Estimates from a network trained on simulations for materials that may not exist:

NbIn10Ga6Cu6Ni8 in Pmmm, No. 47 by ML-r2SCAN+rVV10 → least unscreened plasma energy over polarisations 2.9 eV
Lu3CoGa3Ge2 in P-62m, No. 189 by ML-DFT (r2SCAN) → least unscreened plasma energy over polarisations 2.8 eV
ReMnIr6 in P4/mmm, No. 123 by ML-DFT (r2SCAN) → least unscreened plasma energy over polarisations 5.2 eV
Y2AlGa3 in Pmm2, No. 25 by ML-DFT (r2SCAN) → least unscreened plasma energy over polarisations 4.1 eV
Pr6AlP2Se3 in C2/m by ML-DFT (r2SCAN) → least unscreened plasma energy over polarisations 2.5 eV
V8Cd4SbMo3Pt in R3m, No. 160 by ML-DFT (r2SCAN) → least unscreened plasma energy over polarisations 1.5 eV
MgZn2In5 in Immm, No. 71 by ML-DFT (r2SCAN) → least unscreened plasma energy over polarisations 6.6 eV
Sr6Sc3GaOs3Au4 in P3m1 by ML-DFT (r2SCAN) → least unscreened plasma energy over polarisations 1.4 eV
Ca8Ga2Ge in C2/m, No. 12 by ML-DFT (r2SCAN) → least unscreened plasma energy over polarisations 1.6 eV
Mn5Ge in Cmmm, No. 65 by ML-DFT (r2SCAN) → least unscreened plasma energy over polarisations 3.2 eV
Y5LiS5 in C2/m, No. 12 by ML-r2SCAN+rVV10 → least unscreened plasma energy over polarisations 3.2 eV
Mg2Zn2Al in Cmmm by ML-DFT (r2SCAN) → least unscreened plasma energy over polarisations 7.7 eV